{"formula": "Na3LuLa2(P2S6)3", "sg": "P1, No. 1", "xc": "ML-DD-r²SCANH with spin-orbit coupling", "predicted E_g [eV]": 4.2}
{"formula": "CsLaP2Se4S3", "sg": "C2, No. 5", "xc": "ML-HSE06", "predicted E_g [eV]": 2.6}
{"formula": "Fe2Au6Sn", "sg": "Fmmm", "xc": "ML-HSE06", "predicted E_g [eV]": 0.0}
{"formula": "C2H6AuO2PS2", "sg": "P-1", "xc": "ML-G0W0 from HSE06 with spin-orbit coupling", "predicted E_g [eV]": 4.5}
{"formula": "C8H16CaO9As2", "sg": "P-1, No. 2", "xc": "ML-HSE06", "predicted E_g [eV]": 5.8}
{"formula": "NiBSb2", "sg": "Cmcm, No. 63", "xc": "ML-HSE06", "predicted E_g [eV]": 0.0}
{"formula": "Cs7PaRe3Cl24", "sg": "P6222, No. 180", "xc": "ML-HSE06", "predicted E_g [eV]": 2.5}
{"formula": "Cd4SiS6", "sg": "I-4, No. 82", "xc": "ML-HSE06", "predicted E_g [eV]": 2.7}
{"formula": "BaCo4As2O12", "sg": "I4/m, No. 87", "xc": "ML-HSE06", "predicted E_g [eV]": 3.8}
{"formula": "Cs2K3La3Te4Se3", "sg": "P-1, No. 2", "xc": "ML-HSE06", "predicted E_g [eV]": 2.5}
{"formula": "NaCu2TaSe4", "sg": "P-42m, No. 111", "xc": "ML-HSE06", "predicted E_g [eV]": 2.6}
{"formula": "NaLi2TlCl6", "sg": "R3, No. 146", "xc": "ML-HSE06 with spin-orbit coupling", "predicted E_g [eV]": 3.6}
{"formula": "Sr3Er2O5Br2", "sg": "I4/mmm, No. 139", "xc": "ML-HSE06", "remark": "4f levels left out", "predicted E_g [eV]": 5.1}
{"formula": "La2(CN2)3", "sg": "C2/c", "xc": "ML-HSE06", "predicted E_g [eV]": 4.1}
{"formula": "Ba6In2Ti4O17", "sg": "P63/mmc, No. 194", "xc": "ML-HSE06", "predicted E_g [eV]": 4.4}
{"formula": "BaPd2GaP", "sg": "P21/m", "xc": "ML-HSE06", "predicted E_g [eV]": 0.0}
{"formula": "Cs9NdTl6RhI22", "sg": "Pmmm, No. 47", "xc": "ML-HSE06", "remark": "4f levels left out", "predicted E_g [eV]": 1.0}
{"formula": "BiHg8Cd7Ti16", "sg": "C2/m, No. 12", "xc": "ML-HSE06", "predicted E_g [eV]": 0.0}
{"formula": "ScIn5S9", "sg": "P63cm", "xc": "ML-HSEsol", "predicted E_g [eV]": 1.9}
{"formula": "CsRb2VSe3S", "sg": "Cmc21", "xc": "ML-HSE06", "predicted E_g [eV]": 2.2}
{"formula": "Si3Se7", "sg": "P21/m, No. 11", "xc": "ML-DD-r²SCANH with spin-orbit coupling", "predicted E_g [eV]": 2.9}
{"formula": "Cs4In2Se5", "sg": "P-1", "xc": "ML-HSE06", "predicted E_g [eV]": 2.8}
{"formula": "Sn8Hg7SeS24", "sg": "C222, No. 21", "xc": "ML-HSE06", "predicted E_g [eV]": 1.3}
{"formula": "MgGa4O7", "sg": "C2/c", "xc": "ML-HSE06", "predicted E_g [eV]": 4.4}
{"formula": "Tl4GeS4", "sg": "Cc, No. 9", "xc": "ML-DD-r²SCANH with spin-orbit coupling", "predicted E_g [eV]": 2.4}
{"formula": "CsSe3S3", "sg": "C2/c, No. 15", "xc": "ML-HSE06", "predicted E_g [eV]": 1.8}
{"formula": "LaBiAl2S6", "sg": "Pmc21, No. 26", "xc": "ML-HSE06", "predicted E_g [eV]": 2.7}
{"formula": "Lu5Y5Au8Mn2Sn2Sb8", "sg": "I-4, No. 82", "xc": "ML-HSE06", "predicted E_g [eV]": 0.2}
{"formula": "ordered AgAlS1.5Se0.5", "sg": "C2, No. 5", "xc": "an ML model of an optimally tuned hybrid with spin-orbit coupling", "predicted E_g [eV]": 3.5}
{"formula": "Y5Hf2InN8", "sg": "P3m1, No. 156", "xc": "ML-HSE06", "predicted E_g [eV]": 0.5}
{"formula": "Ca4FeRuO8", "sg": "Cmmm, No. 65", "xc": "ML-HSE06", "predicted E_g [eV]": 2.3}
{"formula": "SrAl2Se4", "sg": "Cccm, No. 66", "xc": "ML-HSE06", "predicted E_g [eV]": 4.0}